Estimated by a model fitted to DFT

According to estimated r2SCAN+rVV10, Zr (0001) [P6₃/mmc] on CoGe₂ (201) [Cmce] has an interface separation energy of 4.12 J/m². According to estimated r2SCAN+rVV10, V₂C (111) [Pbcn] on GaSb (110) [F4̄3m] (remark: this method failed a lab check: work of separation) has an interface separation energy of 2.42 J/m².